Estimates, from a fitted model

Fe5CoN2 datasheet
ML-estimated hardness (typ.): 5.3 GPa